Surrogate-model predictions

P-6m2 GaSe(0001) on P41212 TeO2(110)
functional: ML-estimated r²SCAN+rVV10
work of separation: 0.21 J/m²

Cr3C2(001)/Li(110) interface
functional: ML-estimated r²SCAN+rVV10
work of separation: 2.1 J/m²

CoSn(20-21)/VNi3(101) interface
functional: ML-estimated r²SCAN+rVV10
work of separation: 3.93 J/m²

Mg(10-10)/NaMgAs(001) interface
functional: ML-estimated r²SCAN+rVV10
remark: this method failed a lab check: work of separation
work of separation: 0.46 J/m²